None of the values below was calculated or measured; each is a machine-learned estimate of what the named method would yield. Some random noise has been added.

In ML-r²SCAN, the interface segregation energy (lowest-energy interface site minus semiconductor bulk site) associated with an interstitial Na atom at the interface between Mg and Si(001) (remark: an idealized interface) is about -0.68 eV.
For one Pt atom in an interstitial position at the plane of contact between V3B2 and Si(111) (remark: an idealized interface), the segregation energy per dopant atom expected from ML-r²SCAN is -2.40 eV.
Applied to substitutional N on the Si site at the interface of Si(110) with an overlayer of ErBi (remark: an idealized interface), ML-r²SCAN gives the dopant segregation energy (positive if the dopant prefers the semiconductor interior to every interface site) as -3.0 eV.
The ML-r²SCAN result for the segregation energy (best interface site versus semiconductor bulk, negative values favour pile-up) of the Se_Si substitutional defect located at the SiGe(110)/SrSi boundary (remark: an idealized interface) is -2.7 eV.
For interstitial Al sitting between the a-Al2Hf2O7 film and the Si(001) surface (remark: an idealized interface; a learned potential made the glass), ML-r²SCAN gives the segregation energy as about -3.3 eV.
Based on ML-r²SCAN, the interface segregation energy for C on a host lattice site where Zn meets Si(111) (remark: an idealized interface) is estimated at -0.28 eV.
When a single Zr interstitial sitting between the BaGe6 film and the Si(110) surface (remark: an idealized interface) is treated with ML-r²SCAN, the best-site segregation energy (interface minus semiconductor interior) is about -1.4 eV.
The ML-r²SCAN value of the segregation energy (final minus initial energy as the dopant leaves the semiconductor interior for the best interface site) for an interstitial N atom placed at the Sc2Pt-on-Si(001) interface (remark: an idealized interface) is -3.0 eV.
The ML-r²SCAN value of the best-site segregation energy for the Zn interstitial at the plane of contact between Co and Si(001) (remark: an idealized interface) is about -2.71 eV.
Within the ML-r²SCAN approximation, the segregation energy (minimum dopant energy over interface sites minus its energy within the semiconductor) for an interstitial Pt atom at the interface of Si(110) with an overlayer of NbH2 (relaxed from COD 9009022) (remark: an idealized interface) takes the value about -2.5 eV.
ML-r²SCAN predicts the interfacial dopant segregation energy for Ge at a site normally held by Si at the junction of BeAu and Si(001) (remark: an idealized interface) to be -0.12 eV.
System: interstitial Pd at the Ge(110) face beneath a layer of LaSi (remark: an idealized interface); functional: ML-r²SCAN; interfacial segregation energy: -2.2 eV.
In this work, the best-site segregation energy (interface minus semiconductor interior) for an interface between Zr5Ge3 (Mn5Si3 type) and Si(001) containing B on a host lattice site (remark: an idealized interface) at the ML-r²SCAN level is about -1.5 eV.
